Pd2PtAl3 in P4/mmm by ML-r²SCAN → width of hyperbolic range 0.000 eV
P6/mmm YSi2(10-10) on Fm-3m K2Te(110) by ML-r²SCAN+rVV10 with HSE06 band edges (remark: this method failed a lab check) → hole barrier 1.67 eV
Cu2GeTeO2 (010) in Imm2 by ML-r²SCAN → predicted gap at face 0.36 eV
Ba3As4Ga4 in Immm by ML-r²SCAN → absorption of a small sphere in water (700 to 1350 nm) 5.97 μm²/μm³
In8Zn in I4/mmm by ML-r²SCAN → absorption of a small sphere in water (700 to 1350 nm) 0.832 μm²/μm³
La2ScCuS5 in Pnma by ML-r²SCAN → predicted gap slope with log volume 1.21 eV
Sr5As3F in I4/mcm by ML-r²SCAN → gap slope with pressure 52 meV/GPa
LaGaIn2 in I4/m by ML-r²SCAN → permittivity at 633 nm (ε2) 27.1